Surrogate-model predictions

| formula | symmetry | case | functional | remark | result |
|---|---|---|---|---|---|
| beta-Si3N4 | P63/m | Al on Si's site next to Be on Si's site | surrogate HSE06 | shallow levels aren't counted | trap level Et − Ev (0/−1) 0.58 eV |
| tetragonal strontium titanium trioxide | - | complex of niobium replacing strontium and an interstitial carbon atom | ML-HSE06 | shallow levels aren't counted | trap level Et − Ev (+3/+2) 2.57 eV |
| CuAu-I ordered GaInAs2 | - | complex of fluorine replacing arsenic and niobium replacing gallium, ordered alloy structure | estimated HSE06 | shallow levels aren't counted | trap level Et − Ev (+2/0) 0.44 eV |
| indium gallium zinc oxide (InGaZnO4) | P2/m | complex of cadmium replacing indium and selenium replacing oxygen, ordered alloy structure | estimated HSE06 | shallow levels aren't counted | trap level Et − Ev (+3/+1) 0.77 eV |
| monoclinic hafnium(IV) oxide | - | complex of an interstitial fluorine atom and an interstitial nitrogen atom | estimated HSE06 | shallow levels aren't counted | trap level Et − Ev (+3/+2) 0.38 eV |
| gallium mononitride (GaN) | - | complex of cadmium replacing gallium and niobium replacing gallium | ML-HSE06 | shallow levels aren't counted | trap level Et − Ev (+1/0) 2.54 eV |
| alpha-quartz germanium(IV) oxide | P3121 | complex of silicon replacing oxygen and an interstitial cobalt atom | ML-estimated HSE06 | shallow levels aren't counted | trap level Et − Ev (+2/+1) 2.07 eV |
| wurtzite beryllium monoxide | - | complex of antisite oxygen on the beryllium sublattice and an interstitial nickel atom | ML-estimated HSE06 | shallow levels aren't counted | trap level Et − Ev (0/−1) 5.3 eV |
| monoclinic zirconium(IV) oxide | - | complex of germanium replacing zirconium and rhenium replacing zirconium | ML-predicted HSE06 | shallow levels aren't counted | trap level Et − Ev (−1/−2) 4.11 eV |
| hexagonal lanthanum sesquioxide | - | complex of gallium replacing lanthanum and nitrogen replacing oxygen | surrogate HSE06 | shallow levels aren't counted | trap level Et − Ev (+3/+2) 1.95 eV |
| α-aluminum(III) oxide | R-3c | complex of silver replacing aluminum and silicon replacing aluminum | ML-estimated HSE06 | shallow levels aren't counted | trap level Et − Ev (−1/−3) 7.63 eV |
| 4H-carborundum | P63mc | complex of magnesium replacing carbon and sodium replacing carbon | ML-predicted HSE06 | shallow levels aren't counted | trap level Et − Ev (−2/−3) 2.73 eV |
| quartz (silicon(IV) oxide) | P3221 | complex of aluminum replacing silicon and antisite silicon on the oxygen sublattice | ML-predicted HSE06 | shallow levels aren't counted | trap level Et − Ev (+4/+3) 0.99 eV |
| HfZrO4 | Pc | C on Hf's site next to P on Hf's site, an ordered alloy | ML-HSE06 | shallow levels aren't counted | trap level Et − Ev (+4/+3) 0.48 eV |
| cubic Y2O3 | Ia-3 | S on O's site next to interstitial Fe | ML-estimated HSE06 | shallow levels aren't counted | trap level Et − Ev (0/−1) 5.42 eV |
| magnesium monoxide (MgO) | - | complex of selenium replacing oxygen and an interstitial fluorine atom | ML-predicted HSE06 | shallow levels aren't counted | trap level Et − Ev (+1/−1) 1.99 eV |
| zircon-type hafnium(IV) silicate | - | complex of indium replacing silicon and yttrium replacing silicon | surrogate HSE06 | shallow levels aren't counted | trap level Et − Ev (+2/+1) 0.29 eV |
| cubic scandium sesquioxide | Ia-3 | complex of antimony replacing scandium and a vacancy on the oxygen sublattice | ML-estimated HSE06 | shallow levels aren't counted | trap level Et − Ev (−2/−3) 5.48 eV |
| beta-Ga2O3 | C2/m | Ag on Ga's site next to Li on Ga's site | ML-estimated HSE06 | shallow levels aren't counted | trap level Et − Ev (−2/−3) 2.36 eV |
| zinc-blende SiGe | - | complex of oxygen replacing germanium and tin replacing germanium, ordered alloy structure | ML-predicted HSE06 | shallow levels aren't counted | trap level Et − Ev (+1/0) 0.3 eV |
| BN | F-43m | I on N's site next to interstitial Mn | ML-estimated HSE06 | shallow levels aren't counted | trap level Et − Ev (+2/+1) 3.42 eV |
| zinc-blende GaAs | F-43m | C on As's site next to Ga on As's site | surrogate HSE06 | shallow levels aren't counted | trap level Et − Ev (0/−1) 0.44 eV |
| aluminium nitride (AlN) | - | complex of arsenic replacing nitrogen and a vacancy on the nitrogen sublattice | surrogate HSE06 | shallow levels aren't counted | trap level Et − Ev (−1/−2) 5.37 eV |
| germanium (Ge) | - | complex of an interstitial beryllium atom and an interstitial chromium atom | ML-HSE06 | shallow levels aren't counted | trap level Et − Ev (+2/+1) 0.13 eV |